Machine-learning estimates, not calculations

Q: What does surrogate HSE06 give for Te in place of one As atom paired with an extra, interstitial B atom in cubic BAs (F-43m)?
A: The pair binding energy (Te_As(+1) + B_i(+1) → Te_As–B_i(+2)) is -0.56 eV.